# A fitted model's guesses for real and hypothetical materials

ML-r²SCAN with HSE06 band edges run on Hf2Pd contact on InAlP2(001) (remark: this method failed a lab check) finished: electron injection barrier = 0.96 eV
ML-r²SCAN with HSE06 band edges run on Ta5B6 contact on AlGaN2(0001) (remark: this method failed a lab check) finished: electron injection barrier = 2.14 eV
ML-r²SCAN with HSE06 band edges run on IrSi contact on c-BN(001) (remark: this method failed a lab check) finished: electron injection barrier = 3.28 eV
ML-r²SCAN with HSE06 band edges run on RhPb2 contact on GaN(10-10) (remark: this method failed a lab check) finished: electron injection barrier = 1.40 eV
ML-r²SCAN with HSE06 band edges run on IrSn2 contact on AlN(0001) (remark: this method failed a lab check) finished: electron injection barrier = 2.57 eV
ML-r²SCAN with HSE06 band edges run on LaCo5 contact on AlN(0001) (remark: this method failed a lab check) finished: electron injection barrier = 2.72 eV
ML-r²SCAN with HSE06 band edges run on TaB on AlN(0001) (remark: this method failed a lab check) finished: electron injection barrier = 2.75 eV
ML-r²SCAN with HSE06 band edges run on LaTe on ZnO(10-10) (remark: this method failed a lab check) finished: electron injection barrier = -0.23 eV
ML-r²SCAN with HSE06 band edges run on Sc3Si5 contact on AlGaN2(000-1) (remark: this method failed a lab check) finished: electron injection barrier = 1.24 eV
ML-r²SCAN with HSE06 band edges run on NbB contact on c-BN(001) (remark: this method failed a lab check) finished: electron injection barrier = 3.07 eV
ML-r²SCAN with HSE06 band edges run on ErAs on c-BN(110) (remark: this method failed a lab check; 4f levels left out) finished: electron injection barrier = 2.60 eV
ML-r²SCAN with HSE06 band edges run on ScGa contact on AlGaSb2(001) (remark: this method failed a lab check) finished: electron injection barrier = 0.36 eV
ML-r²SCAN with HSE06 band edges run on Nb5Te4 contact on InAlAs2(001) (remark: this method failed a lab check) finished: electron injection barrier = 0.61 eV
ML-r²SCAN with HSE06 band edges run on Y5Si3 contact on GaSb(110) (remark: this method failed a lab check) finished: electron injection barrier = 0.26 eV
ML-r²SCAN with HSE06 band edges run on MgEr contact on Ge(100) (remark: this method failed a lab check; 4f levels left out) finished: electron injection barrier = 0.27 eV
ML-r²SCAN with HSE06 band edges run on SnP3 on AlGaN2(000-1) (remark: this method failed a lab check) finished: electron injection barrier = 1.24 eV